Machine-learning estimates for materials that may not exist (not simulated directly):

amorphous tin gallium tungsten oxide (Ga/(Sn+Ga+W) = 0.42, W/(Sn+Ga+W) = 0.09) | ML-r2SCAN+rVV10 (remark: a learned potential made the glass) | mass density ρm: 6.18 g/cm³
ZrHgKF7 (#63) | ML-HSE06 hybrid DFT | high-frequency dielectric constant ε∞: 2.30